Learned estimates of DFT results for possibly hypothetical materials:

We ran ML-r²SCAN on an In<sub>2</sub>Ga<sub>2</sub>Ba(102) slab in #62 and found that its surface formation energy is 0.67 J m-2.
When ordered Zr<sub>0.5</sub>Ti<sub>0.5</sub>MoFe in #8 is calculated with ML-r²SCAN, the formation energy is -0.02 eV per atom.
When the point defect V<sub>F</sub> in Ir<sub>3</sub>Cu<sub>5</sub>Ti<sub>2</sub>F<sub>30</sub> in #166 is calculated with ML-r2SCAN with HSE06 band edges (remark: further charges may be stable), the (1+/0) CTL above the VBM is 0.98 eV.
When Al<sub>3</sub>AgAs<sub>2</sub>Te<sub>2</sub> in #115 is calculated with ML-r2SCAN+rVV10, the formation energy is -0.47 eV per atom.
When a RhRuV<sub>2</sub>As<sub>2</sub>(112) slab in #115 is calculated with ML-r2SCAN+rVV10, the surface formation energy is 1.94 J m-2.
When the point defect Cr<sub>Ga</sub> in Ga<sub>2</sub>SrO<sub>4</sub> in #14 is calculated with ML-r2SCAN with HSE06 band edges (remark: further charges may be stable), the (0/1-) CTL above the VBM is 4.61 eV.
We ran ML-r2SCAN+rVV10 on Pt3Sn(111) on Mg-ended MgB2(0001) (aluminium diboride structure) (remark: this method failed a lab check) and found that its work of separation is 3.47 J m-2.
We ran ML-r2SCAN+rVV10 on monolayer MoS2 on IrTe2 and found that its unrelaxed work of adhesion is 0.30 J m-2.
We ran ML-HSE06+SOC on AlP/Al<sub>0.9375</sub>Ga<sub>0.0625</sub>As<sub>0.9375</sub>P<sub>0.0625</sub>, coherently strained to (110)-oriented HgSe (remark: this method failed a lab check) and found that its hole barrier from AlP into Al<sub>0.9375</sub>Ga<sub>0.0625</sub>As<sub>0.9375</sub>P<sub>0.0625</sub> is -0.24 eV.
We ran ML-r²SCAN on an InPdNi<sub>2</sub>Sc<sub>4</sub>(0001) slab in #166 and found that its surface formation energy is 1.37 J m-2.
When the point defect H<sub>i</sub> in AgCsO in #139 is calculated with ML-DD-RSH-CAM (remark: further charges may be stable), the (0/1-) CTL above the VBM is 3.74 eV.
We ran ML-r²SCAN on O and S on each other's sites in Tb2O2S in P-3m1 (charge: 0) and found that its total energy change on exchanging the positions of two nearby atoms is 3.74 eV.